{"formula": "amorphous Al75Mg16Se9 oxide", "xc": "ML-DFT (r2SCAN)", "remark": "a learned potential made the glass", "formation energy [eV/atom]": -3.0}